# Output of a DFT surrogate for real and hypothetical materials (not simulated directly)

[an ML model of the study of a defect (r2SCAN+rVV10, against HSE06's band edges)] KLiSr2(O2)F4 in Cmc21, nickel interstitial defect (remark: further charges may be stable): defect formation energy at mid-gap under the most favorable growth conditions = 2.95 eV
[ML-r2SCAN with HSE06 band edges] RaZr2F10 in C2/c, gadolinium at the radium position, in the growth environment that most promotes this defect (remark: further charges may be stable): formation energy with the Fermi level at midgap = -2.01 eV
[ML-r2SCAN with HSE06 band edges] SrZr(PO4)2 in P-1, Cl on O's site, in the growth that favours it most (remark: further charges may be stable): formation energy with the Fermi level at midgap = 1.20 eV
[an ML model of the study of a defect (r2SCAN+rVV10, against HSE06's band edges, with one trapped carrier's self-interaction removed)] Ba3ScBi3 in Cmce, indium at the bismuth position (remark: further charges may be stable): defect formation energy at mid-gap under the most favorable growth conditions = 1.51 eV
[an ML model of the study of a defect (r2SCAN, against HSE06's band edges)] alpha-ZnP2, silicon at the phosphorus position (remark: further charges may be stable): defect formation energy at mid-gap under the most favorable growth conditions = 1.28 eV
[ML-r2SCAN+rVV10 with HSE06 band edges] BaMgTe2 in Pnma, lanthanum at the barium position, in the growth environment that most promotes this defect (remark: further charges may be stable): formation energy with the Fermi level at midgap = -0.44 eV
[ML-r2SCAN with HSE06 band edges] Rb3PdH5 in P4/mbm, copper interstitial defect, in the growth environment that most promotes this defect (remark: further charges may be stable): formation energy with the Fermi level at midgap = 0.86 eV
[ML-r2SCAN with HSE06 band edges] SrSnO3 in P21/c, lithium at the strontium position, in the growth environment that most promotes this defect (remark: further charges may be stable): formation energy with the Fermi level at midgap = 1.48 eV
[an ML model of the study of a defect (r2SCAN, against HSE06's band edges)] MgSnN2 in I41/amd, hydrogen interstitial defect (remark: further charges may be stable): defect formation energy at mid-gap under the most favorable growth conditions = 0.86 eV
[ML-r2SCAN with HSE06 band edges] ZnZrNb2O8 in P2, fluorine at the oxygen position, in the growth environment that most promotes this defect (remark: further charges may be stable): formation energy with the Fermi level at midgap = -0.98 eV
[ML-r2SCAN with HSE06 band edges] Cu2Sb2Te3S in C2, vacancy on the copper sublattice, in the growth environment that most promotes this defect (remark: further charges may be stable): formation energy with the Fermi level at midgap = 0.03 eV
[ML-r2SCAN with HSE06 band edges] MgAs2 in I4122, vacancy on the arsenic sublattice, in the growth environment that most promotes this defect (remark: further charges may be stable): formation energy with the Fermi level at midgap = 1.94 eV
[ML-r2SCAN with HSE06 band edges] Bi4Ti3O12 in Pc, Cl on O's site, in the growth that favours it most (remark: further charges may be stable): formation energy with the Fermi level at midgap = 1.42 eV
[an ML model of the study of a defect (r2SCAN, against HSE06's band edges, with one trapped carrier's self-interaction removed)] Mg3HgS4 in P-43m, N on S's site (remark: further charges may be stable): defect formation energy at mid-gap under the most favorable growth conditions = 3.74 eV
[ML-r2SCAN with HSE06 band edges] Ba2LaSbO6 in R-3, barium-on-lanthanum antisite, in the growth environment that most promotes this defect (remark: further charges may be stable): formation energy with the Fermi level at midgap = -0.21 eV
[an ML model of the study of a defect (r2SCAN+rVV10, against HSE06's band edges)] BiInTe3 in P21/m, interstitial Ti (remark: further charges may be stable): defect formation energy at mid-gap under the most favorable growth conditions = 0.79 eV
[ML-r2SCAN with HSE06 band edges] SmF3 in P63/m, promethium at the samarium position, in the growth environment that most promotes this defect (remark: further charges may be stable): formation energy with the Fermi level at midgap = -0.05 eV
[ML-r2SCAN with HSE06 band edges] Sr2(SO4)(OH)2 in C2/c, interstitial hydrogen, in the growth environment that most promotes this defect (remark: further charges may be stable): formation energy with the Fermi level at midgap = 1.54 eV
[ML-r2SCAN with HSE06 band edges] Ag2ZnSiS4 in Pmn21, interstitial H, in the growth that favours it most (remark: further charges may be stable): formation energy with the Fermi level at midgap = 1.74 eV
[an ML model of the study of a defect (r2SCAN, against HSE06's band edges)] Cs2NdReN4 in Pmn21, magnesium at the nitrogen position (remark: further charges may be stable): defect formation energy at mid-gap under the most favorable growth conditions = 3.07 eV
[ML-r2SCAN with HSE06 band edges] LuAgMg2S4 in P21, lutetium-on-magnesium antisite, in the growth environment that most promotes this defect (remark: further charges may be stable): formation energy with the Fermi level at midgap = 1.03 eV
[ML-r2SCAN with HSE06 band edges] SrGeO3 in P-1, chlorine at the oxygen position, in the growth environment that most promotes this defect (remark: further charges may be stable): formation energy with the Fermi level at midgap = 1.20 eV
[an ML model of the study of a defect (r2SCAN+rVV10, against HSE06's band edges)] Al2BiSb in I-42d, Ti on Al's site (remark: further charges may be stable): defect formation energy at mid-gap under the most favorable growth conditions = 1.98 eV
[ML-r2SCAN+rVV10 with HSE06 band edges] NaCaAs in P-62m, interstitial As, in the growth that favours it most (remark: further charges may be stable): formation energy with the Fermi level at midgap = 2.03 eV